Machine-learning estimates, not calculations

When C_Ga-Liᵢ in wurtzite gallium mononitride (P6₃mc) is calculated with ML-predicted DFT-HSE06, the association energy (neutral defects, positive means attraction) is 0.95 eV.
When Sn_Hf-Oᵢ in orthorhombic hafnium(IV) oxide (HfO₂) (Pca2₁) is calculated with ML-predicted DFT-HSE06, the association energy (Sn_Hf (q = 0) + Oᵢ (q = 0) ⇌ (Sn_Hf-Oᵢ) (q = 0), positive means attraction) is 0.11 eV.
When Sc on Al's site next to Sn on Al's site in wurtzite AlN (P63mc) is calculated with estimated DFT-HSE06, the association energy (Sc_Al (q = 0) + Sn_Al (q = +1) ⇌ (Sc_Al-Sn_Al) (q = +1), positive means attraction) is -0.02 eV.
We ran ML-predicted DFT-HSE06 on B_Ga-I_O in β-gallium sesquioxide (C2/m) and found that its association energy (B_Ga (q = +1) + I_O (q = +3) ⇌ (B_Ga-I_O) (q = +4), positive means attraction) is 1.14 eV.